| crystal | space group | method | efficiency of an ideal solar cell 0.5 μm thick by direct absorption [%] |
|---|---|---|---|
| orthorhombic Cs2CoPd2S4 (cesium cobalt palladium sulfide) | Fmmm | ML-r2SCAN+rVV10 shifted to the HSE06 gap | 17.2 |